Surrogate-model predictions

According to estimated r²SCAN+rVV10, cubic TaC (100) on top of tetragonal Ta2Si (101) has a work of separation of 3.36 J/m². According to estimated r²SCAN+rVV10, δ-NbN (100) on top of cubic YB6 (110) has a work of separation of 2.13 J/m². According to estimated r²SCAN+rVV10, tetragonal ZrAl3 (001) on top of orthorhombic Sr3Sn2O7 (100) (remark: this method failed a lab check: work of separation) has a work of separation of 1.62 J/m². According to estimated r²SCAN+rVV10, P-3m1 CaCd2Sb2(0001) on Pm-3m SrTiO3(100) has a work of separation of 0.82 J/m².